Surrogate-model predictions

formula, space group, case, theory, remark, result
diamond cubic Si, Fd-3m, Al on Si's site next to Zn on Si's site, ML-estimated HSE06, shallow levels aren't counted, acceptor ionization energy (0/−1) 0.28 eV
monoclinic hafnia, P2_1/c, complex formed by a lithium substitutional on hafnium and a scandium substitutional on hafnium, ML-predicted HSE06, -, "complex binding energy ((Li(Hf)–Sc(Hf)) (q = 0) formed from Li(Hf) (q = +1) + Sc(Hf) (q = -1), positive if bound) 0.74 eV"
theta-aluminum oxide, C2/m, complex formed by a germanium substitutional on aluminum and a germanium substitutional on aluminum, ML-estimated HSE06, -, "complex binding energy ((Ge(Al)–Ge(Al)) (q = +2) formed from Ge(Al) (q = +1) + Ge(Al) (q = +1), positive if bound) -0.56 eV"
monoclinic ZrO2, P21/c, In on Zr's site next to Te on O's site, ML-predicted HSE06, -, "complex binding energy ((In(Zr)–Te(O)) (q = +7) formed from In(Zr) (q = +1) + Te(O) (q = +6), positive if bound) 1.18 eV"
zinc-blende boron nitride, -, "selenium diffusing interstitially, singly positive", surrogate r2SCAN, -, migration barrier 2.36 eV
3C-silicon carbide, -, "migration of the O(Si)–V(Si) pair, singly positive", ML-estimated r2SCAN, -, migration barrier 7.06 eV
wurtzite gallium nitride, -, complex formed by a barium substitutional on gallium and a titanium substitutional on gallium, ML-HSE06, shallow levels aren't counted, (+1/0) charge transition level above the VBM 0.65 eV
Ga2O3, C2/m, "Y migration by the interstitial mechanism, β-phase, charge +3", surrogate r2SCAN, -, migration barrier 1.2 eV